Values estimated by a neural network for possibly hypothetical materials (not first-principles results).

- Li₄Pt₃Se₁₀ (P4̄2₁m): ML-r²SCAN+rVV10 mean linear thermal expansion at 300 K 13.0 ppm/K
- Tl₂Au₄S₃ (P1): ML-r²SCAN+rVV10, quasi-harmonic to first order mean linear thermal expansion at 300 K by r2SCAN 16.3 10⁻⁶/K
- Nb₄SiPd₂Ru (P4₂/mnm): ML-r²SCAN, quasi-harmonic to first order mean linear thermal expansion at 300 K by r2SCAN 7.7 10⁻⁶/K
- Ti₅HfN₄ (R3̄m): ML-r²SCAN, quasi-harmonic to first order mean linear thermal expansion at 300 K by r2SCAN 6.5 10⁻⁶/K
- Sc₄Pd₃Sn (R3̄m): ML-r2SCAN meta-GGA mean linear thermal expansion at 300 K 13.9 ppm/K
- V₂Co₉Al (P4/mmm): ML-r²SCAN, quasi-harmonic to first order mean linear thermal expansion at 300 K by r2SCAN 11.1 10⁻⁶/K
- SrY₂Mg₂Ge₂O₁₀ (Pna2₁): ML-r²SCAN, quasi-harmonic to first order mean linear thermal expansion at 300 K by r2SCAN 8.9 10⁻⁶/K
- Hf2ScMn4FeSe11 (Pna21): ML-r²SCAN+rVV10 mean linear thermal expansion at 300 K 10.6 ppm/K
- Re₃CoOs (P2₁/m): ML-r²SCAN, quasi-harmonic to first order mean linear thermal expansion at 300 K by r2SCAN 5.8 10⁻⁶/K
- Sc6Cu3WO14 (Fd-3m): ML-r²SCAN, quasi-harmonic to first order mean linear thermal expansion at 300 K by r2SCAN 8.6 10⁻⁶/K
- Sc₂Fe₄O₉ (Pbam): ML-r2SCAN meta-GGA mean linear thermal expansion at 300 K 5.7 ppm/K
- VC (Fm3̄m): ML-r2SCAN meta-GGA mean linear thermal expansion at 300 K 7.9 ppm/K
- WTe2 (R-3m): ML-r²SCAN, quasi-harmonic to first order mean linear thermal expansion at 300 K by r2SCAN 9.3 10⁻⁶/K
- InSi₄B₄Pd₁₅ (P4mm): ML-r²SCAN, quasi-harmonic to first order mean linear thermal expansion at 300 K by r2SCAN 11.5 10⁻⁶/K
- C₆H₁₆N₆O₆ (P2₁/c): ML-r²SCAN, quasi-harmonic to first order mean linear thermal expansion at 300 K by r2SCAN 21.0 10⁻⁶/K
- Pd₁₆B₃ (C2/c): ML-r²SCAN, quasi-harmonic to first order mean linear thermal expansion at 300 K by r2SCAN 11.3 10⁻⁶/K
- Rb₂O (Fm3̄m): ML-r2SCAN meta-GGA mean linear thermal expansion at 300 K 27.3 ppm/K
- CoZn4 (Immm): ML-r²SCAN, quasi-harmonic to first order mean linear thermal expansion at 300 K by r2SCAN 17.8 10⁻⁶/K
- Cu₃AsTe₄ (I4̄2m): ML-r2SCAN meta-GGA mean linear thermal expansion at 300 K 11.0 ppm/K
- La₃Gd₃Am₂O₁₄ (R3): ML-r²SCAN, quasi-harmonic to first order mean linear thermal expansion at 300 K by r2SCAN 8.4 10⁻⁶/K
- Mg₂ZnCdS₄ (I4̄2m): ML-r²SCAN+rVV10, quasi-harmonic to first order mean linear thermal expansion at 300 K by r2SCAN 5.0 10⁻⁶/K
- GaCo2SnGe4 (P2/m): ML-r2SCAN meta-GGA mean linear thermal expansion at 300 K 12.5 ppm/K
- BaI2O4 (C2/m): ML-r²SCAN, quasi-harmonic to first order mean linear thermal expansion at 300 K by r2SCAN 20.8 10⁻⁶/K
- HfGePbO₆ (P4): ML-r2SCAN meta-GGA mean linear thermal expansion at 300 K 5.2 ppm/K
- SrAc₂O₄ (Fd3̄m): ML-r²SCAN, quasi-harmonic to first order mean linear thermal expansion at 300 K by r2SCAN 6.4 10⁻⁶/K
- Tc₆GeSi (P4/mmm): ML-r2SCAN meta-GGA mean linear thermal expansion at 300 K 7.5 ppm/K
- Ag₃Rh (Pmmn): ML-r2SCAN meta-GGA mean linear thermal expansion at 300 K 16.9 ppm/K
- Cu2NiGeO4 (P2/m): ML-r²SCAN, quasi-harmonic to first order mean linear thermal expansion at 300 K by r2SCAN 6.7 10⁻⁶/K
- NbSbP₂O₉ (P6̄2m): ML-r2SCAN meta-GGA mean linear thermal expansion at 300 K 8.0 ppm/K
- Ta5Ni4Sb4 (I4/m): ML-r2SCAN meta-GGA mean linear thermal expansion at 300 K 8.9 ppm/K
- Mn₃GaC₂ (I4̄3m): ML-r2SCAN meta-GGA mean linear thermal expansion at 300 K 10.5 ppm/K
- WB2 (P63/mmc): ML-r2SCAN meta-GGA mean linear thermal expansion at 300 K 4.5 ppm/K